To the reader: each result here is what a machine-learned model estimates the named functional would give, not a calculation or measurement. Some random noise has been added.

Here the bulk-to-interface transfer energy (dopant energy at the best interface site minus that in the semiconductor) for the CoSi2/Si(111) interface with Ag at an interstitial site (remark: an idealized interface) is given by estimated r2SCAN as -0.8 eV.
As for an extra Mn atom between lattice sites at the interface of GdSi2 on Ge(111) (remark: an idealized interface), the segregation energy (minimum dopant energy over interface sites minus its energy within the semiconductor) with estimated r2SCAN comes out at -3.65 eV.
System: the complex formed when an interstitial C atom joins a vacancy decorated with four Si on adjacent substitutional sites in germanium; functional: estimated HSE06; capture energy (drop in energy on adding one neutral interstitial to the neutral cluster): 5.5 eV.
Applied to the 1NN complex of an added Sc atom on top of the layer with one Nb atom adsorbed on the sheet in monolayer MoS2, estimated HSE06 gives the pair dissociation energy (energy needed to split the neutral pair into isolated neutral defects) as 2.58 eV.
The neutral-state binding energy that estimated HSE06 assigns to the 1NN complex of a single P atom replacing Ge with the Ti-on-Ge substitution in germanium is 1.11 eV.
For the CuPd(110)/bixbyite-type In2O3(110) interface with Cl at 13.8 atoms per nm² (remark: this method failed a lab check: a work of adhesion's change between two substrates), the impurity-modified work of separation expected from estimated r2SCAN+rVV10 is 0.50 J/m².
[estimated r2SCAN] The bulk-to-interface transfer energy (dopant energy at the best interface site minus that in the semiconductor) for C at an interstitial site in the interfacial region of Gd5Si3/Ge(111) (remark: an idealized interface) is -3.6 eV.
[estimated HSE06] The capture energy (drop in energy on adding one neutral interstitial to the neutral cluster) for one Zn atom in an interstitial position bound to a complex of one vacancy and four Si on adjoining lattice sites in germanium is 4.9 eV.
For P at a site normally held by Ge in the first coordination shell of interstitial Cr in SiGe, ordered as zinc blende (the real alloy is random), the neutral-pair binding energy at the estimated HSE06 level of theory is 0.33 eV.
The estimated HSE06 prediction for the binding energy (separated minus paired, all defects neutral) of wurtzite AlN containing an empty N lattice site and the Pt-on-Al substitution as nearest neighbours is 3.6 eV.
With exchange and correlation described by estimated HSE06, the pair dissociation energy (energy needed to split the neutral pair into isolated neutral defects) for a pair of adjacent defects in GaP (F-43m) comprising the Be_Ga substitutional defect and substitutional B on the Ga site is -0.3 eV.
For La(111) on fluorite-type CaF2(110) with B at a dose of 3.2e14 cm^-2 where the two meet (remark: not checked against measurements), estimated r2SCAN gives the relaxed work of separation as 0.71 J/m2.
